Output of a DFT surrogate (not simulated directly).

CeCoAs2 (P4/nmm); ML-r2SCAN meta-GGA; unscreened free-carrier plasma energy ħω_p: 3.34 eV